Estimates, from a fitted model

For each compound: ML-estimated atomic volume Ω [Å³]; ML-estimated Debye temperature θ_D [K]; ML-estimated Knoop hardness [HV]
GaSnS is 24.8 222 191
HgH₅O₆Br₂N₂ is 13.24 182 47.4
Re₂NaRb₃O₈ (P-3m1) is 18.31 219 231
Ca2NbFeO6 is 11.67 556 858
Al₄Er₂CaO₁₀ is 10.61 642 1373
Fe2CuH4O2Cl8 is 18.18 212 171
NdSiAu is 21.5 261 413
Mo₂Be₃O₉ (P2₁/m) is 12.95 414 595
Tb2Al3Ge2 (C2/m) is 19.68 359 455
BaMgSiSe4 is 28.0 211 232
Nb₃Co₂N is 13.22 428 1390
NiH5C3ClO5 is 10.59 363 229
GaBaLiO₃ is 14.05 390 557
NiTaAs₂ is 15.51 339 655
Ca2Cu2GeSe5 is 22.8 238 267
CoMgF₆ is 11.69 408 409